ML estimates for materials that may not exist:

formula & symmetry & theory & remark & result \\
\hline
GaAs (110)–YIr$_2$ interface & - & ML-r²SCAN & - & interface energy per unit area 0.42 J m-2 \\
Na$_2$Be$_{24}$Te$_{25}$ & I-4m2 & ML-r2SCAN+rVV10 & - & bulk modulus 55 GPa \\
amorphous S$_{58}$Fe$_{24}$Se$_{18}$ & - & ML-r²SCAN & a learned potential made the glass & static k value 10.2 \\
Cs$_3$PaF$_8$ & I4/mmm & ML-r²SCAN & - & E$_{form}$ -3.67 eV/atom \\